These calculated values have been blurred a little, so none is exact

monoclinic HfO2 [P21/c], Y on Hf's site next to Zr on Hf's site by approximate HSE06 => charge-state transition level (+/0) referenced to the VBM 0.25 eV